Surrogate-model predictions

crystal, theory, work of separation per unit area [J/m2]
Cu3Au-type PaIr3(100)/orthorhombic RuB2(001) interface, ML-r²SCAN+rVV10, 4.81
orthorhombic K2PtS2(011)/orthorhombic LaOS(201) interface, ML-r²SCAN+rVV10, 0.55